Estimated by a model fitted to DFT

* TaN(10-10) (P-6m2) deposited on CuGaTe2(110) (I-42d): surrogate r2SCAN+rVV10 (remark: this method failed a lab check: work of separation) work of separation 0.48 J/m²
* I4/mmm ZrAl3(101) on P4mm BaTiO3(110): surrogate r2SCAN+rVV10 (remark: this method failed a lab check: work of separation) work of separation 1.77 J/m²
* Pm-3m ErMg(100) on I41/amd Mo2N(001): surrogate r2SCAN+rVV10 work of separation 3.12 J/m²
* Co-terminated FeSi-structured CoSi(111)–Ce(001) interface: surrogate r2SCAN+rVV10 (remark: this method has passed no lab check, and failed one on pairs that react) work of separation 3.54 J/m²